Estimates, from a fitted model

Columns: ML-estimated formation enthalpy [eV atom⁻¹]; ML-estimated bulk modulus K [gigapascals]; ML-estimated Debye temperature [kelvin]; ML-estimated melting point [kelvin]; ML-estimated average atomic volume [Å³]
Mg2ZnS3 is -1.47, 63, 356, 1634, 21.4
AlSi3Ag6F21 is -2.59, 45, 245, 709, 13.34
GePt3O8 is -0.92, 260, 450, 1491, 10.51
HoSb2 (Fd-3m) is -0.83, 64, 217, 1527, 26.7
HgHf0.98Sn0.02Y2O6 is -3.19, 150, 362, 2015, 13.58
AgPbClO is -0.89, 39, 143, 907, 22.7
Nd3P4 (Fdd2) is -1.44, 90, 324, 1894, 22.8
PAu2 is 0.00, 100, 170, 983, 17.90